Estimates from a network trained on simulations for possibly hypothetical materials (not calculations):

With ML-r²SCAN+rVV10 with HSE06 band edges, we obtain for the Hf (0001)/KBr (110) interface an electron barrier of 1.2 eV.

Calculations on RbPu(SO4)2 (P2/c) with ML-r²SCAN+U yield a shear modulus of 20 GPa.